Estimates, from a fitted model

Each compound, then its ML-estimated coefficient of thermal conductivity [W/(cm K)]
P3̄m1 Pr₀.₆Nd₁.₄O₃: 0.0228
EuHO₂: 0.0481
TmSbPd: 0.0304
YbScO₃: 0.0431
CrS₂: 0.132
Yb3Cr2In5O18: 0.0264
Pnma BeAl₁.₉₇Cr₀.₀₃S₄: 0.0424
Si(SeO3)2: 0.0482